Estimated by a model fitted to DFT

| crystal | symmetry | case | functional | pair binding energy (Zr_Hf(0) + Fe_i(-1) → Zr_Hf–Fe_i(-1)) [eV] |
|---|---|---|---|---|
| HfO2 | Pca21 | interstitial Fe immediately neighbouring the Zr-on-Hf substitution | estimated HSE06 | 0.2 |